Estimated by a model fitted to DFT

Compound & System & Theory & Pairing energy for neutral pair from neutral constituents (positive means attraction) [eV] \\
\hline
sapphire (aluminum oxide) & Y_Al-Naᵢ complex & estimated HSE06 & 0.52 \\